Surrogate-model predictions

Within estimated r²SCAN+rVV10, the Au(110)/Co2B(101) interface is found to have a separation work of 2.97 J/m². the MoP(10-10)/YScO3(001) interface was studied in estimated r²SCAN+rVV10 (remark: this method failed a lab check: work of separation), where its separation work equals 1.25 J/m². Within estimated r²SCAN+rVV10, I4/mcm Nb5Ge3(110) on Cc Cu2GeS3(010) (remark: this method failed a lab check: work of separation) is found to have a separation work of 2.85 J/m². Within estimated r²SCAN+rVV10, the HoRh(100)/YPtSb(100) interface (remark: this method failed a lab check: work of separation) is found to have a separation work of 2.98 J/m². Within estimated r²SCAN+rVV10, the NbAs(001)/Gd2BiO2(101) interface is found to have a separation work of 2.3 J/m². the ErSb(100)/Ti(10-10) interface was studied in estimated r²SCAN+rVV10, where its separation work equals 2.49 J/m². Within estimated r²SCAN+rVV10, P42/mnm IrO2(110) on Pm-3m AuZn(111) is found to have a separation work of 2.28 J/m². RuAl(110) in contact with Sc2Si2O7(110) was studied in estimated r²SCAN+rVV10 (remark: this method failed a lab check: a work of adhesion's change between two substrates), where its ideal work of separation (W_sep) equals 1.1 J/m². the NbTe4(100)/V5Si3(100) interface was studied in estimated r²SCAN+rVV10, where its separation work equals 2.71 J/m². Within estimated r²SCAN+rVV10, Fm-3m ScB12(110) on Im-3 CoSb3(110) (remark: this method failed a lab check: work of separation) is found to have a separation work of 2.49 J/m². Within estimated r²SCAN+rVV10, the CuS2(110)/Au(110) interface is found to have a separation work of 1.3 J/m². the Nb5Si3(100)/Sr3SiO(010) interface was studied in estimated r²SCAN+rVV10 (remark: this method failed a lab check: work of separation), where its separation work equals 1.68 J/m². Pt(111) in contact with TiAl-terminated Ti3AlN(111) was studied in estimated r²SCAN+rVV10 (remark: this method has passed no lab check, and failed one on pairs that react), where its ideal work of separation (W_sep) equals 5.85 J/m². Within estimated r²SCAN+rVV10, the SiC(111)A [F-43m]/V2O5(001) interface is found to have a separation work of 2.13 J/m². the 4H SiC(10-10)/KPrTe2(10-14) interface was studied in estimated r²SCAN+rVV10, where its separation work equals 1.14 J/m². Within estimated r²SCAN+rVV10, the Pt(100)/Ni2B(110) interface is found to have a separation work of 4.36 J/m². Within estimated r²SCAN+rVV10, the IrSi(101)/TbHg(110) interface is found to have a separation work of 2.83 J/m². Within estimated r²SCAN+rVV10, the Ta5Si3(110)/Mo3Ge(110) interface is found to have a separation work of 5.25 J/m². I41/amd TiO2(112) on R-3m NaTmS2(10-14) was studied in estimated r²SCAN+rVV10, where its separation work equals 0.86 J/m². Im-3m W(110) on P4/n SrBr2(100) was studied in estimated r²SCAN+rVV10 (remark: this method failed a lab check: work of separation), where its separation work equals 0.84 J/m². the Ba3SnO(100)/NaLuS2(10-14) interface was studied in estimated r²SCAN+rVV10 (remark: this method failed a lab check: work of separation), where its separation work equals 1.08 J/m². the YbHg(100)/HfSi(210) interface was studied in estimated r²SCAN+rVV10, where its separation work equals 2.07 J/m². P21/c ZrO2(11-1) on Cmc21 Ag2GeS3(100) was studied in estimated r²SCAN+rVV10, where its separation work equals 0.38 J/m². the V3Sb(110)/ZnRh2O4(110) interface was studied in estimated r²SCAN+rVV10 (remark: this method failed a lab check: work of separation), where its separation work equals 5.75 J/m².